amorphous Ge29In16Mg17Se38; ML-r²SCAN+rVV10 (remark: a learned potential made the glass); Young's modulus 45.7 GPa
bilayer MoOsS4; ML-r²SCAN+rVV10 (remark: this method failed a lab check); work of separation 0.352 J/m²
BaZn2O3 (space group Cmc2_1); ML-r²SCAN, quasi-harmonic to first order; mean linear thermal expansion at 300 K by r2SCAN 7.5 10⁻⁶/K
BaZnF4 (space group Pnma); ML-DFT (r2SCAN); formation energy -3.40 eV per atom
NbMnIrGa (space group F-43m); ML-DFT (r2SCAN); plasma frequency 1.99 eV
Ta2Se9 (space group P-1), V_Ta defect, growth conditions most conducive to defect formation; ML-r²SCAN+rVV10 with HSE06 band edges (remark: further charges may be stable); formation energy with Fermi level in mid gap 1.45 eV
a-Si0.55La0.29Ta0.11Al0.05Ox; ML-DFT (r2SCAN) (remark: a learned potential made the glass); formation energy -3.18 eV/atom
Mg3CdO4 (space group Cmmm); ML-hybrid DFT (HSE06); estimated band gap 3.94 eV
a-Y0.55Zr0.45Ox; ML-r²SCAN+rVV10 (remark: a learned potential made the glass); Young's modulus 126 GPa
Li4PH (space group I4_1/a); ML-DFT (r2SCAN); hole mass 0.97 m_e
Ca2V2Bi8S7O14 (space group P1); ML-DFT (r2SCAN) (remark: without LO-TO splitting); highest zone-center phonon 780 cm⁻¹
a-ZrMgOx (Zr:Mg = 81:19); ML-DFT (r2SCAN) (remark: a learned potential made the glass); static dielectric constant 22.3
Ni2Pd3Cu3 (space group Immm); ML-hybrid DFT (HSE06); estimated band gap 0.00 eV
1L α-In2Se3 (octahedral In down)/Re(0001); ML-r²SCAN+rVV10; unrelaxed work of separation 2.92 J/m²
PuMgFe2Cu2Br16 (space group P-1); ML-r²SCAN+rVV10; estimated band gap 0.57 eV
tetragonal AuI(001)/zinc-blende BeTe(110) stack, coincidence cell 3; ML-r²SCAN+rVV10 with HSE06 band edges; valence offset (film less substrate) 0.33 eV